{"formula": "SrSn0.5Ti0.5O3/Ba0.5Ca0.5GeO3 on KTaO3(001)", "xc": "an ML model of a dielectric-dependent hybrid+SOC", "remark": "this method failed a lab check", "hole barrier from the first layer into the second [eV]": -0.35}
{"formula": "junction between YScO3 and CaZrO3, coherently strained to (001)-oriented Ba0.5Sr0.5Zr0.75Sn0.25O3", "xc": "an ML model of a dielectric-dependent hybrid+SOC", "remark": "this method failed a lab check", "hole barrier from the first layer into the second [eV]": 0.60}
{"formula": "junction between NaTa0.25Sb0.75O3 and PbHf0.25Ti0.75O3, coherently strained to (001)-oriented KNbO3", "xc": "an ML model of a dielectric-dependent hybrid+SOC", "remark": "this method failed a lab check", "hole barrier from the first layer into the second [eV]": -1.55}
{"formula": "junction between KTaO3 and LaInO3, coherently strained to (001)-oriented SrTiO3", "xc": "an ML model of a dielectric-dependent hybrid+SOC", "remark": "this method failed a lab check", "hole barrier from the first layer into the second [eV]": -0.41}
{"formula": "Ba0.5Sr0.5HfO3/LaAl0.5Y0.5O3 on BaTiO3(001)", "xc": "an ML model of a dielectric-dependent hybrid+SOC", "remark": "this method failed a lab check", "hole barrier from the first layer into the second [eV]": -0.41}
{"formula": "junction between YLuO3 and AgSbO3, coherently strained to (001)-oriented NdGaO3", "xc": "an ML model of a dielectric-dependent hybrid+SOC", "remark": "this method failed a lab check", "hole barrier from the first layer into the second [eV]": -0.20}
{"formula": "junction between PbTiO3 and PbSnO3, coherently strained to (001)-oriented SrTiO3", "xc": "an ML model of a dielectric-dependent hybrid+SOC", "remark": "this method failed a lab check", "hole barrier from the first layer into the second [eV]": 0.59}
{"formula": "junction between β-Al0.5In0.5GaO3 and β-AlGaO3, coherently strained to (−201)-oriented β-Ga2O3", "xc": "an ML model of a dielectric-dependent hybrid+SOC", "remark": "this method failed a lab check", "hole barrier from the first layer into the second [eV]": 0.58}
{"formula": "junction between La0.5Bi0.5InO3 and BiScO3, coherently strained to (001)-oriented Ba0.5Sr0.5Sn0.25Ti0.75O3", "xc": "an ML model of a dielectric-dependent hybrid+SOC", "remark": "this method failed a lab check", "hole barrier from the first layer into the second [eV]": -0.07}
{"formula": "junction between β-AlGaO3 and β-(Al0.75In0.25)2O3, coherently strained to (−201)-oriented β-Al0.5Ga1.5O3", "xc": "an ML model of a dielectric-dependent hybrid+SOC", "remark": "this method failed a lab check", "hole barrier from the first layer into the second [eV]": -0.19}
{"formula": "YScO3/SrTiO3 on SrTiO3(001)", "xc": "an ML model of a dielectric-dependent hybrid+SOC", "remark": "this method failed a lab check", "hole barrier from the first layer into the second [eV]": -0.30}
{"formula": "junction between β-AlIn0.25Ga0.75O3 and β-AlGaO3, coherently strained to (001)-oriented β-Ga2O3", "xc": "an ML model of a dielectric-dependent hybrid+SOC", "remark": "this method failed a lab check", "hole barrier from the first layer into the second [eV]": -0.03}
{"formula": "junction between β-(Al0.25Ga0.75)2O3 and β-Al1.25In0.25Ga0.5O3, coherently strained to (010)-oriented β-Al0.5In0.25Ga1.25O3", "xc": "an ML model of a dielectric-dependent hybrid+SOC", "remark": "this method failed a lab check", "hole barrier from the first layer into the second [eV]": 0.23}
{"formula": "junction between La0.5Bi0.5LuO3 and LaAl0.5Sc0.5O3, coherently strained to (001)-oriented CaTi0.75Ge0.25O3", "xc": "an ML model of a dielectric-dependent hybrid+SOC", "remark": "this method failed a lab check", "hole barrier from the first layer into the second [eV]": 1.23}
{"formula": "junction between β-AlIn0.25Ga0.75O3 and β-(In0.25Ga0.75)2O3, coherently strained to (010)-oriented β-AlGaO3", "xc": "an ML model of a dielectric-dependent hybrid+SOC", "remark": "this method failed a lab check", "hole barrier from the first layer into the second [eV]": -0.16}
{"formula": "junction between K0.5Na0.5SbO3 and LaScO3, coherently strained to (001)-oriented PrScO3", "xc": "an ML model of a dielectric-dependent hybrid+SOC", "remark": "this method failed a lab check", "hole barrier from the first layer into the second [eV]": -0.45}
{"formula": "LaAl0.75Lu0.25O3/LaScO3 on K0.5Ag0.5TaO3(001)", "xc": "an ML model of a dielectric-dependent hybrid+SOC", "remark": "this method failed a lab check", "hole barrier from the first layer into the second [eV]": 0.19}
{"formula": "junction between Sr0.5Pb0.5Zr0.75Sn0.25O3 and KTa0.75Nb0.25O3, coherently strained to (001)-oriented KTa0.75Nb0.25O3", "xc": "an ML model of a dielectric-dependent hybrid+SOC", "remark": "this method failed a lab check", "hole barrier from the first layer into the second [eV]": 0.89}
{"formula": "junction between LaScO3 and K0.5Ag0.5Ta0.25Nb0.75O3, coherently strained to (001)-oriented La0.5Y0.5Al0.5Lu0.5O3", "xc": "an ML model of a dielectric-dependent hybrid+SOC", "remark": "this method failed a lab check", "hole barrier from the first layer into the second [eV]": -0.35}
{"formula": "junction between β-Al1.25In0.25Ga0.5O3 and β-(In0.125Ga0.875)2O3, coherently strained to (010)-oriented β-AlGaO3", "xc": "an ML model of a dielectric-dependent hybrid+SOC", "remark": "this method failed a lab check", "hole barrier from the first layer into the second [eV]": -0.13}
{"formula": "junction between β-Al0.5In0.5GaO3 and β-Ga2O3, coherently strained to (−201)-oriented β-Al0.75Ga1.25O3", "xc": "an ML model of a dielectric-dependent hybrid+SOC", "remark": "this method failed a lab check", "hole barrier from the first layer into the second [eV]": 0.46}
{"formula": "β-Al0.25In0.5Ga1.25O3/β-Al1.5Ga0.5O3 on β-Ga2O3(010)", "xc": "an ML model of a dielectric-dependent hybrid+SOC", "remark": "this method failed a lab check", "hole barrier from the first layer into the second [eV]": 0.28}
{"formula": "β-Al0.25In0.5Ga1.25O3/β-AlGaO3 on β-AlGaO3(010)", "xc": "an ML model of a dielectric-dependent hybrid+SOC", "remark": "this method failed a lab check", "hole barrier from the first layer into the second [eV]": 0.24}
{"formula": "junction between BiGaO3 and BiLuO3, coherently strained to (001)-oriented Ba0.5Ca0.5GeO3", "xc": "an ML model of a dielectric-dependent hybrid+SOC", "remark": "this method failed a lab check", "hole barrier from the first layer into the second [eV]": -0.23}
{"formula": "junction between SrTiO3 and LaAl0.5In0.5O3, coherently strained to (001)-oriented PbTiO3", "xc": "an ML model of a dielectric-dependent hybrid+SOC", "remark": "this method failed a lab check", "hole barrier from the first layer into the second [eV]": 0.44}
{"formula": "KNb0.5Sb0.5O3/BaZr0.5Sn0.5O3 on PbSn0.5Ti0.5O3(001)", "xc": "an ML model of a dielectric-dependent hybrid+SOC", "remark": "this method failed a lab check", "hole barrier from the first layer into the second [eV]": 0.05}
{"formula": "junction between β-(Al0.375Ga0.625)2O3 and β-AlIn0.5Ga0.5O3, coherently strained to (010)-oriented β-Al0.75In0.25GaO3", "xc": "an ML model of a dielectric-dependent hybrid+SOC", "remark": "this method failed a lab check", "hole barrier from the first layer into the second [eV]": 0.07}
{"formula": "junction between BaTiO3 and KTa0.5Nb0.5O3, coherently strained to (001)-oriented SrHfO3", "xc": "an ML model of a dielectric-dependent hybrid+SOC", "remark": "this method failed a lab check", "hole barrier from the first layer into the second [eV]": 0.17}
{"formula": "junction between PbZr0.25Ge0.75O3 and LaGa0.5In0.5O3, coherently strained to (001)-oriented LSAT", "xc": "an ML model of a dielectric-dependent hybrid+SOC", "remark": "this method failed a lab check", "hole barrier from the first layer into the second [eV]": 0.84}
{"formula": "junction between β-Al1.25In0.5Ga0.25O3 and β-(In0.125Ga0.875)2O3, coherently strained to (−201)-oriented β-Al0.75In0.25GaO3", "xc": "an ML model of a dielectric-dependent hybrid+SOC", "remark": "this method failed a lab check", "hole barrier from the first layer into the second [eV]": -0.05}
{"formula": "junction between LaScO3 and SrZr0.25Sn0.75O3, coherently strained to (001)-oriented SrSnO3", "xc": "an ML model of a dielectric-dependent hybrid+SOC", "remark": "this method failed a lab check", "hole barrier from the first layer into the second [eV]": 0.61}
{"formula": "β-Al0.75Ga1.25O3/β-AlIn0.5Ga0.5O3 on β-Al0.25In0.25Ga1.5O3(010)", "xc": "an ML model of a dielectric-dependent hybrid+SOC", "remark": "this method failed a lab check", "hole barrier from the first layer into the second [eV]": 0.10}